- LaNi₂(100) (Fd3̄m) grown on BaAg₅(0001) (P6/mmm): ML-r²SCAN+rVV10 (remark: this method failed a lab check) work of separation per unit area 2.2 J/m^2
- Li₂PdO₂(001) (Immm) grown on MoSe₂(0001) (P6₃/mmc), coincidence cell 2: ML-r²SCAN+rVV10 (remark: this method failed a lab check) work of separation per unit area 0.4 J/m^2
- Sb₂S₃(100) (Pnma) grown on MgAl₂Se₄(0001) (R3̄m): ML-r²SCAN+rVV10 (remark: this method failed a lab check) work of separation per unit area 0.2 J/m^2
- P63/mmc Ho(10-11) on F-43m InP(110): ML-r²SCAN+rVV10 (remark: this method failed a lab check) work of separation per unit area 2.6 J/m^2